Surrogate-model predictions

| compound | theory | remark | work of separation [J/m²] |
|---|---|---|---|
| Pd3S(001) (Cmcm)/Ti3Al(20-21) (P63/mmc) | ML-r²SCAN+rVV10 | - | 3.8 |
| Hf3Si2(100) (P4/mbm)/ZrH2(101) (I4/mmm) | ML-r²SCAN+rVV10 | - | 2.5 |
| Hf3AlN(021) (Cmcm)/Nb4N5(100) (I4/m) | ML-r²SCAN+rVV10 | - | 3.6 |
| BaSiF6(11-20) (R-3m)/V2O5(001) (P21/m) | ML-r²SCAN+rVV10 | - | 0.1 |
| Os(0001)/LiTaO3(10−10) | ML-r²SCAN+rVV10 | this method failed a lab check: a work of adhesion's change between two substrates | 1.4 |
| BaCu4S3(010) (Cmcm)/NaCl(100) (Fm-3m) | ML-r²SCAN+rVV10 | - | 0.4 |
| Pt3Ge(112) (I4/mcm)/BaAu2P4(001) (Fddd) | ML-r²SCAN+rVV10 | this method failed a lab check: work of separation | 2.1 |
| HfSiO4(100) (I41/amd)/CuRhO2(10-14) (R-3m) | ML-r²SCAN+rVV10 | - | 1 |
| Ti8C5(0001) (R-3m)/KCl(100) (Fm-3m) | ML-r²SCAN+rVV10 | this method failed a lab check: work of separation | 0.5 |
| Pmmn Cu3Sn(100) on Fm-3m CoSi2(111) | ML-r²SCAN+rVV10 | - | 2.4 |
| I4/mmm TiAl3(112) on P63/mmc Hf(10-10) | ML-r²SCAN+rVV10 | - | 3.5 |
| TlInSe2(110) (I4/mcm)/AgScO2(01-12) (R-3m) | ML-r²SCAN+rVV10 | - | 0.7 |
| MgAg(100) (Pm-3m)/Ti3B4(001) (Immm) | ML-r²SCAN+rVV10 | - | 2.2 |
| CoB(110) (Pnma)/GaAs(100) (F-43m) | ML-r²SCAN+rVV10 | this method failed a lab check: work of separation | 2.5 |
| K(110) (Im-3m)/LaSeF(10-12) (P63/mmc) | ML-r²SCAN+rVV10 | this method failed a lab check: work of separation | 0.8 |
| V3Sn(110) (Pm-3n)/AlGaAs2(100) (P-4m2) [zincblende (110)] | ML-r²SCAN+rVV10 | this method failed a lab check: work of separation | 3.6 |
| P4/nmm HfSiS(001) on Pnma TiSi(210) | ML-r²SCAN+rVV10 | - | 1 |
| R-3m RbLuO2(10-14) on P3221 SiO2(01-11) | ML-r²SCAN+rVV10 | - | 0.9 |
| R32 Ni3Se2(10-11) on Pbam Ti9Se2(010) | ML-r²SCAN+rVV10 | - | 1.9 |
| P-31m Ta2N(10-10) on Pm-3m Sr3SnO(110) | ML-r²SCAN+rVV10 | - | 1.6 |
| Ta2C(01-11) (P-3m1)/TmIn3(100) (Pm-3m) | ML-r²SCAN+rVV10 | - | 2.7 |
| YMg(111) (Pm-3m)/MoO2(010) (P21/c) | ML-r²SCAN+rVV10 | - | 3.8 |
| ZrTe2(0001) (P-3m1)/Nd2O2S(0001) (P-3m1) | ML-r²SCAN+rVV10 | this method failed a lab check: work of separation | 0.6 |
| DyNiSb(110) (F-43m)/KAs(001) (P212121) | ML-r²SCAN+rVV10 | - | 0.9 |